Estimates for ideal, clean interfaces

{"formula": "TiN(001) bonded to Sr-ended cubic perovskite-structured SrVO3(001)", "xc": "surrogate r2SCAN+rVV10", "remark": "this method has passed no lab check, and failed one on pairs that react", "ideal work of separation (W_sep) [J/m^2]": 0.93}
{"formula": "tetragonal HgI2(001)/tetragonal CdZnTe2(001) [zincblende (100)]", "xc": "surrogate r2SCAN+rVV10", "separation work [J/m^2]": 0.26}